ML-r2SCAN+rVV10 with HSE06 band edges gives the Co(10-10)–monolayer PtS2 interface (remark: this method failed a lab check) a φBn of 1.3 eV.
ML-r2SCAN+rVV10 with HSE06 band edges gives monolayer GaS on Mg(10-10) (remark: this method failed a lab check) a φBn of 0.3 eV.
ML-r2SCAN+rVV10 with HSE06 band edges gives the Pt(100)–monolayer HfSe2 interface (remark: this method failed a lab check) a φBn of 0.5 eV.
ML-r2SCAN+rVV10 with HSE06 band edges gives the Zn(10-10)–monolayer PdS2 interface (remark: this method failed a lab check) a φBn of 0.5 eV.
ML-r2SCAN+rVV10 with HSE06 band edges gives monolayer PdS2 on HfTe2 (remark: this method failed a lab check) a φBn of 0.9 eV.
ML-r2SCAN+rVV10 with HSE06 band edges predicts that the Zn(0001)–monolayer antimonene interface (remark: this method failed a lab check) has a φBn of 0.7 eV.
ML-r2SCAN+rVV10 with HSE06 band edges gives the Nb(110)–monolayer ZrSe2 interface (remark: this method failed a lab check) a φBn of 0.3 eV.
ML-r2SCAN+rVV10 with HSE06 band edges gives the Au(100)–monolayer WSe2 interface (remark: this method failed a lab check) a φBn of 0.9 eV.
ML-r2SCAN+rVV10 with HSE06 band edges predicts that monolayer h-BN on TiSe2 (remark: this method failed a lab check) has a φBn of 4.0 eV.
ML-r2SCAN+rVV10 with HSE06 band edges gives monolayer PbI2 on Cu(110) (remark: this method failed a lab check) a φBn of -0.2 eV.
ML-r2SCAN+rVV10 with HSE06 band edges predicts that monolayer HfS2 on TiSe2 (remark: this method failed a lab check) has a φBn of 0.6 eV.
ML-r2SCAN+rVV10 with HSE06 band edges predicts that the VSe2–monolayer MoTe2 interface (remark: this method failed a lab check) has a φBn of 1.2 eV.
ML-r2SCAN+rVV10 with HSE06 band edges predicts that the Os(10-10)–monolayer ZrS3 interface (remark: this method failed a lab check) has a φBn of 0.2 eV.
ML-r2SCAN+rVV10 with HSE06 band edges predicts that the Cu(100)–monolayer Bi2Se3 interface (remark: this method failed a lab check) has a φBn of -0.8 eV.
ML-r2SCAN+rVV10 with HSE06 band edges predicts that the V(110)–monolayer WSSe (Se side down) interface (remark: this method failed a lab check) has a φBn of 1.0 eV.
ML-r2SCAN+rVV10 with HSE06 band edges predicts that monolayer BiOCl on In(101) (remark: this method failed a lab check) has a φBn of -0.3 eV.
ML-r2SCAN+rVV10 with HSE06 band edges gives the ZrTe2–monolayer MoSi2N4 interface (remark: this method failed a lab check) a φBn of 1.4 eV.
ML-r2SCAN+rVV10 with HSE06 band edges gives the Au(111)–monolayer HfSe2 interface (remark: this method failed a lab check) a φBn of 0.2 eV.
ML-r2SCAN+rVV10 with HSE06 band edges gives the 1T-TaSe2–monolayer HfSe2 interface (remark: this method failed a lab check) a φBn of 0.3 eV.
ML-r2SCAN+rVV10 with HSE06 band edges gives the TaSe2–monolayer GaS interface (remark: this method failed a lab check) a φBn of 1.9 eV.
ML-r2SCAN+rVV10 with HSE06 band edges predicts that the Pb(110)–monolayer ZrS3 interface (remark: this method failed a lab check) has a φBn of 0.1 eV.
ML-r2SCAN+rVV10 with HSE06 band edges predicts that the W(100)–monolayer ZrSe2 interface (remark: this method failed a lab check) has a φBn of 0.4 eV.
ML-r2SCAN+rVV10 with HSE06 band edges gives the PdBi2–monolayer PtS2 interface (remark: this method failed a lab check) a φBn of 0.6 eV.
ML-r2SCAN+rVV10 with HSE06 band edges predicts that the 1T-TaS2–monolayer MoTe2 interface (remark: this method failed a lab check) has a φBn of 1.2 eV.
ML-r2SCAN+rVV10 with HSE06 band edges gives the Pt3Sn(111)–monolayer Bi2Te3 interface (remark: this method failed a lab check) a φBn of -0.5 eV.
ML-r2SCAN+rVV10 with HSE06 band edges gives the Sb(0001)–monolayer WSi2N4 interface (remark: this method failed a lab check) a φBn of 1.2 eV.
ML-r2SCAN+rVV10 with HSE06 band edges predicts that the Y(0001)–monolayer phosphorene interface (remark: this method failed a lab check) has a φBn of 0.7 eV.
ML-r2SCAN+rVV10 with HSE06 band edges predicts that the ZrTe2–monolayer PtSe2 interface (remark: this method failed a lab check) has a φBn of 0.9 eV.
ML-r2SCAN+rVV10 with HSE06 band edges predicts that the HfSiS–monolayer WSSe (S side down) interface (remark: this method failed a lab check) has a φBn of 0.8 eV.
ML-r2SCAN+rVV10 with HSE06 band edges gives the Mg(0001)–monolayer WSSe (S side down) interface (remark: this method failed a lab check) a φBn of 0.3 eV.
ML-r2SCAN+rVV10 with HSE06 band edges gives monolayer ZrSe2 on As(0001) (remark: this method failed a lab check) a φBn of 0.2 eV.
ML-r2SCAN+rVV10 with HSE06 band edges predicts that the Cu(111)–monolayer TiS3 interface (remark: this method failed a lab check) has a φBn of 0.2 eV.